Rough figures, taken from calculations and perturbed at random

Q: What does approximate HSE06 give for the Sn–Ba complex (Sn_Hf–Ba_Hf) in m-hafnium oxide (remark: the host may rearrange around Ba_Hf–Sn_Hf(0); the host may rearrange around Ba_Hf(0))?
A: The binding energy (> 0 is attractive) for Ba_Hf^0 + Sn_Hf^0 ⇌ (Ba_Hf–Sn_Hf)^0 is 0.47 eV.